{"compound": "Pb(100) contact to monolayer MoTe2", "method": "ML-r²SCAN+rVV10", "unrelaxed work of separation W_sep [J/m^2]": 0.38}
{"compound": "Pt3Mo2", "space_group": "No. 116", "system": "(0 0 1) slab", "method": "ML-r²SCAN", "surface energy per unit area [J/m^2]": 2.20}
{"compound": "VNi2/ZnSe(001) Schottky junction", "method": "ML-r²SCAN", "specific interfacial energy [J/m^2]": 1.32}
{"compound": "V3Sb/BAs(110) Schottky junction", "method": "ML-r²SCAN with HSE06 band edges", "remark": "this method failed a lab check", "electron Schottky barrier [eV]": 1.36}
{"compound": "GaCdSbSe", "space_group": "No. 160", "system": "point defect Li_Cd", "method": "ML-HSE06", "remark": "further charges may be stable", "trap level Et − Ev (−/0) [eV]": 0.02}
{"compound": "a-SiLaAlOxNy (Si:La:Al = 72:22:6, O:N = 63:37)", "method": "ML-r²SCAN", "remark": "a learned potential made the glass", "static relative permittivity": 10.7}
{"compound": "(H3O)BiO2(HSeO3)(SeO4)", "space_group": "P21/c", "method": "ML-r²SCAN+rVV10", "predicted E_gap [eV]": 1.27}
{"compound": "Y2BaS4", "space_group": "No. 62", "system": "calculated at 300 K", "method": "ML-r²SCAN+rVV10", "phonon thermal conductivity of the isotopically pure crystal [W m-1 K-1]": 3.6}
{"compound": "CaCuMg14O16", "space_group": "P4/mmm", "method": "ML-PBE0", "remark": "without LO-TO splitting", "highest optical phonon frequency at Γ [cm-1]": 647}
{"compound": "Y3Ru/ZrO2 gate stack", "method": "ML-r²SCAN", "remark": "a learned potential made the glass; this method failed a lab check", "effective metal work function [eV]": 3.56}
{"compound": "In(101) contact to monolayer MoTe2", "method": "ML-r²SCAN+rVV10 with HSE06 band edges", "remark": "this method failed a lab check", "electron Schottky barrier [eV]": 0.36}
{"compound": "SrBaSi", "space_group": "No. 129", "system": "point defect P_Si", "method": "ML-DD-RSH-CAM", "remark": "further charges may be stable", "trap level Et − Ev (0/+) [eV]": 0.43}
{"compound": "Sm3Ce", "space_group": "No. 221", "system": "(1 1 1) slab", "method": "ML-BEEF-vdW, on RPBE's structures", "O adsorption energy (BEEF-vdW) [eV]": -3.24}
{"compound": "a-Ge0.07As0.46Sb0.42S0.05", "method": "ML-r²SCAN+rVV10", "remark": "a learned potential made the glass", "energy of formation [eV atom⁻¹]": 0.09}
{"compound": "InBeSbTe", "space_group": "No. 160", "method": "ML-HSE06", "high-frequency dielectric constant ε∞": 9.6}
{"compound": "a-Ge0.14Si0.06As0.59Te0.21", "method": "ML-HSE06", "remark": "a learned potential made the glass", "predicted Eg (without band tails) [eV]": 1.51}